Estimates, from a fitted model

For each compound: ML-estimated polycrystalline Poisson's ratio; ML-estimated bulk modulus [GPa]; ML-estimated formation enthalpy [eV/atom]; ML-estimated characteristic Debye temperature [K]; ML-estimated Vickers hardness [gigapascals]
TiZnCo₂P₂: 0.28, 162, -0.78, 448, 8.9
YAlRh2 (Fm-3m): 0.32, 153, -0.9, 338, 6.7
FeN2: 0.22, 233, 0.14, 758, 16.7
Ti₀.₉Ga₀.₁: 0.30, 106, -0.15, 406, 4.74
SiGeS: 0.22, 43.1, -0.33, 353, 3.07
Ti₅Sr₃: 0.28, 31.7, 0.06, 223, 1.51
Mn(SH)₂ (P3̄m1): 0.27, 21.8, -0.54, 270, 1.61
Ge₀.₇Si₀.₃C₁.₀₁₇Cu₀.₀₁₅: 0.17, 188, 0.04, 773, 25.1
Ga₀.₇₆₈Si₀.₀₃₂Rh₆.₃₂W₀.₈₈: 0.29, 262, -0.23, 407, 4.89
Hf2Ta8B9N: 0.20, 292, -0.9, 539, 26.1
Mg₂.₉₉Ba₀.₀₁Sb₁.₄₉₂₅Bi₀.₄₉₇₅Te₀.₀₁: 0.34, 41.2, -0.47, 207, 0.62
Bi₀.₁₅Sc₁.₈₅Te₃: 0.23, 44.3, -1.3, 229, 2.25